Task: estimate the ML-r2SCAN with HSE06's shift result for amorphous Hf63Al31La6 oxynitride with 24% N (remark: a learned potential made the glass; this method failed a lab check).
Answer: estimated optical band gap (Tauc) 4.03 eV

Q: What does ML-DFT (r2SCAN) give for the (112) surface of Y7Sn2C3I6O2 [I-4m2]?
A: The specific surface energy is 0.38 J m-2.

Q: What does ML-HSE06 + SOC give for an Al0.8125In0.1875As/gallium antimonide heterostructure grown on GaSb(001) (remark: this method failed a lab check)?
A: The VBM of In0.1875Al0.8125As relative to GaSb is -0.78 eV.

Q: What does ML-r2SCAN+rVV10 with HSE06 band edges give for an iron platinum (001)/Mg2NF(001) Schottky contact, lattice match 2 (remark: this method failed a lab check)?
A: The Schottky barrier height for electrons is 1.77 eV.

Q: What does ML-r2SCAN+rVV10 with HSE06 band edges give for a rhombohedral barium titanate (11-20)/yttrium oxyfluoride (0001) heterostructure?
A: The VBM of BaTiO3 relative to YOF is 0.26 eV.

Task: estimate the ML-r2SCAN+rVV10 with HSE06 band edges result for 1L-α-In2Se3 (tetrahedral indium down) supported on vanadium diselenide (remark: this method failed a lab check).
Answer: Schottky barrier height for electrons 1.12 eV

Q: What does ML-DFT (r2SCAN) give for Sn8Nb11 [No. 62]?
A: The resistivity ρ at 300 K is 145 μΩ-cm.

Task: estimate the ML-r2SCAN+rVV10 result for C14H26CdN2O14Mo2 [No. 2].
Answer: electron effective mass m* 16.5 m_0

Q: What does ML-DFT (r2SCAN) give for Sc3BS6 [R3]?
A: The effective mass of holes is 0.88 m_0.

Task: estimate the ML-DFT (r2SCAN) result for AlAgSi3S8 [No. 2].
Answer: effective mass of holes 3.7 m_0

Q: What does ML-DFT (r2SCAN) give for W2ZrLa3N7 [No. 57]?
A: The heat of formation is -1.40 eV/atom.

Q: What does ML-DFT (r2SCAN) give for a dilute Pt solute in W [Im-3m]?
A: The heat of solution ΔH_sol from the pure element is 0.93 eV.